Zr24Cr2Cu3Sb3Mo4 in Cm
functional: ML-r²SCAN
remark: without LO-TO splitting
highest zone-center phonon: 260 cm-1